ML estimates (not simulated directly).

Crystal, Space group, System, Method, Result
Na3Sn4Sb3Cl8F18, P4/mmm, -, ML-r²SCAN, modulus of rigidity (G) 10.6 GPa
Zr11ScC8N3, Pmmn, -, ML-r²SCAN, E_f -1.31 eV per atom
ordered SrSn0.25Si0.75, Pmm2, (100) facet, ML-r²SCAN, surface energy per unit area 0.67 J/m²
NaLi3Ni4Cl12, P63/mmc, -, ML-r2SCAN+U, mh* 3.7 m_0
Y4Bi3Te, I4/mmm, (103) facet, ML-RPBE, E_ads of OOH (RPBE) 2.14 eV
Sc6BBi2, Fm-3m, -, ML-r²SCAN, modulus of rigidity (G) 38.0 GPa
In2CuCl3, Pnma, -, ML-HSE, predicted bandgap 2.35 eV
La4RhIrTe2, P2/m, "Rh_Te + Te_Rh antisite pair, charge: 0", ML-r²SCAN, formation energy of a pair of neighbouring anti-site defects 1.30 eV